Estimated by a model fitted to DFT

Compound & Case & Method & Result \\
\hline
monoclinic HfO2 & Mn-on-Hf substitution directly beside Mn occupying one Hf site & ML-HSE06 & binding energy (positive if they attract) (Mn_Hf(0) + Mn_Hf(+1) → Mn_Hf–Mn_Hf(+1)) 0.36 eV \\
θ-Al2O3 & arsenic on the oxygen site paired with a missing oxygen atom & ML-estimated HSE06 & binding energy (positive if they attract) (As_O(+2) + v_O(+2) → As_O–v_O(+4)) -1.04 eV \\
m-ZrO2 & Sc on the Zr site paired with a Zr vacancy & ML-predicted HSE06 & binding energy of the neutral pair -0.2 eV \\
4H-SiC & complex of the N-on-C substitution and Ti substituting for C at nearest-neighbour separation & ML-estimated HSE06 & binding energy for all-neutral constituents 0.82 eV \\
Hf0.5Zr0.5O2 in hafnia's polar orthorhombic form, with Hf and Zr in alternate (001) planes & empty Hf lattice site directly beside Mg at a site normally held by Hf & ML-estimated HSE06 & binding energy of the pair in charge state -4 0.07 eV \\
silicon & N on Si's site next to interstitial Mn & estimated HSE06 & defect-pair binding energy for N_Si(-1) + Mn_i(+1) → N_Si–Mn_i(0) 2.25 eV \\
wurtzite GaN & phosphorus substituting for nitrogen paired with an extra, interstitial nickel atom & estimated HSE06 & neutral binding energy 0.26 eV \\